| crystal | space group | theory | N(EF) [per eV per atom] |
|---|---|---|---|
| hexagonal BaCa2Ni2Pt4 | #191 | ML-r²SCAN | 0.419 |
| hexagonal Ti5Ga3Si | #193 | ML-r²SCAN | 0.673 |
| orthorhombic SrSc2In5 | #71 | ML-r²SCAN | 0.497 |
| LiRh5In4 | C2/m | ML-r²SCAN | 0.265 |
| rhombohedral Sc3Ir4Bi | #166 | ML-r²SCAN | 0.313 |
| hexagonal ZnZr4S8 | #174 | ML-r²SCAN | 0.360 |
| tetragonal Ba2La3Th3Ru3 | #139 | ML-r²SCAN | 0.88 |
| trigonal SrBi12Te2Pd4Pt4 | #164 | ML-r²SCAN+rVV10 | 0.419 |
| Zr2Zn3 | R-3 | ML-r²SCAN | 0.580 |
| orthorhombic Ni3Pd5 | #63 | ML-r²SCAN | 0.96 |
| orthorhombic Ga6NiGe6Mo10Pt | #71 | ML-r²SCAN | 0.422 |
| V4Fe4Co2Te3Rh2 | P-3m1 | ML-r²SCAN | 0.632 |
| Mn3Cu | Pm-3m | ML-r²SCAN | 0.531 |
| tetragonal Sc4Ir3Sn | #123 | ML-r²SCAN | 0.375 |
| HfGe | Pnma | ML-r²SCAN | 0.167 |
| tetragonal Pr5Rh4Pb10 | #127 | ML-r²SCAN | 0.476 |